# Output of a DFT surrogate for materials that may not exist (not calculations)

Crystal  Symmetry  Functional  Remark  Result
amorphous Mg43Ca32P25 (at.%)  -  ML-DFT-r2SCAN  a learned potential made the glass  mean coordination 10.9
BaSSnGe2  I4mm, No. 107  ML-DFT-r2SCAN  -  absorption of a small sphere in water (400 to 700 nm) 13.8 μm²/μm³
IB3NH8Cl2  P-1, No. 2  ML-r2SCAN with spin–orbit coupling  -  valence spin splitting 0.00 meV
AgScTe2  P3m1, No. 156  ML-r2SCAN+rVV10  -  electron density of states mass 2.50 m_e
Ag2Sc2HfS6  P-31m  ML-DFT-r2SCAN  -  Debye temperature of the mean phonon frequency 361 K
Y5B  R-3m, No. 166  ML-DFT-r2SCAN  -  net moment 0.024 μB/atom
Y7ScO12  C2/c, No. 15  ML-DFT-r2SCAN  -  strongest infrared line 327 cm-1
FrNiI3  P63/mmc  ML-r2SCAN+U+rVV10  -  hole mass (in the ab plane) 1.05 m_e